Machine-learning estimates, not calculations

Formula, Method, Remark, Work of separation per unit area [J m-2]
hexagonal Pd2Ge(10-10)/cubic AgI(110) junction, ML-predicted r2SCAN+rVV10, this method failed a lab check: work of separation, 1.1
orthorhombic YSi(001)/orthorhombic PdGe(101) junction, ML-predicted r2SCAN+rVV10, -, 2.1
Fm-3m YB12(110) on Cmcm NaAlF4(010), ML-predicted r2SCAN+rVV10, this method failed a lab check: work of separation, 0.7
hexagonal AuSn(0001)/cubic CuCl(110) junction, ML-predicted r2SCAN+rVV10, this method failed a lab check: work of separation, 0.9
tetragonal Hf3Si2(110)/rhombohedral PtCoO2(01-12) junction, ML-predicted r2SCAN+rVV10, -, 4.1
orthorhombic V3B4(110)/tetragonal Pt2Si(101) junction, ML-predicted r2SCAN+rVV10, -, 3.1
C2/m TaAs2(20-1) on P-62m Pd2Si(10-10), ML-predicted r2SCAN+rVV10, -, 2.3
Fm-3m Ag(111) on C2/c ZnSiO3(100), ML-predicted r2SCAN+rVV10, this method failed a lab check: work of separation, 1
SiO2(001) (I-42d)/cubic Y2Ti2O7(100) junction, ML-predicted r2SCAN+rVV10, -, 2
Pm-3m ScPt3(100) on P6/mmm ZrB2(11-20), ML-predicted r2SCAN+rVV10, -, 4.4
TiSi2(001) (Cmcm)/cubic Ag(110) junction, ML-predicted r2SCAN+rVV10, -, 1.9
P-3m1 PtSe2(0001) on I41/amd TiO2(101), ML-predicted r2SCAN+rVV10, this method failed a lab check: work of separation, 0.3
tetragonal Tb2O2Te(101)/orthorhombic SrZnO2(100) junction, ML-predicted r2SCAN+rVV10, -, 1.5
hexagonal NiSb(10-10)/hexagonal MoP(10-10) junction, ML-predicted r2SCAN+rVV10, -, 1.2
cubic TiN(100)/cubic K2O(111) junction, ML-predicted r2SCAN+rVV10, this method failed a lab check: work of separation, 0.3
cubic LaMg3(100)/cubic RhSi(100) junction, ML-predicted r2SCAN+rVV10, -, 2.5
cubic Fe3Al(100)/hexagonal RhTe(10-10) junction, ML-predicted r2SCAN+rVV10, -, 2.4
orthorhombic Y4C5(010)/cubic ErNiSb(110) junction, ML-predicted r2SCAN+rVV10, this method failed a lab check: work of separation, 2.4
tetragonal BaNb4O6(001)/hexagonal SrAs(10-10) junction, ML-predicted r2SCAN+rVV10, this method failed a lab check: work of separation, 1.3
cubic PbS(111)/cubic BeSe(111)A junction, ML-predicted r2SCAN+rVV10, -, 0.5
rhombohedral Ga2O3(0001)/rhombohedral RbIO3(11-20) junction, ML-predicted r2SCAN+rVV10, -, 0.8
cubic Na3OCl(110)/cubic Li2Te(110) junction, ML-predicted r2SCAN+rVV10, -, 0.8
cubic Ta(100)/rhombohedral Th3N4(0001) junction, ML-predicted r2SCAN+rVV10, this method failed a lab check: work of separation, 3.1
orthorhombic CdP2(110)/rhombohedral NaNO3(10-11) junction, ML-predicted r2SCAN+rVV10, -, 0.6